{"formula": "rhombohedral Ti₄MoC₄N", "sg": "R-3m, no. 166", "case": "neutral V_C, at the C-rich extreme", "xc": "ML-r²SCAN", "defect formation energy [eV]": 0.04}
{"formula": "trigonal NiGa₃O₃", "sg": "P-3m1, no. 164", "case": "neutral V_O, at the O-rich extreme", "xc": "ML-r²SCAN", "defect formation energy [eV]": 3.80}
{"formula": "SrBiO2F", "sg": "P4/nmm", "case": "neutral O vacancy, O-rich", "xc": "ML-r²SCAN+rVV10", "defect formation energy [eV]": 3.53}
{"formula": "orthorhombic Ca₃ZnO₄", "sg": "Pmn2₁, no. 31", "case": "neutral V_O, at the O-rich extreme", "xc": "ML-r²SCAN", "defect formation energy [eV]": 5.18}